Machine-learning estimates, not calculations

surrogate HSE06 predicts that a nearest-neighbor pair of a N_i interstitial and a S atom occupying a C site in diamond (C) has a complex binding energy with E_F at mid-gap of 3.43 eV.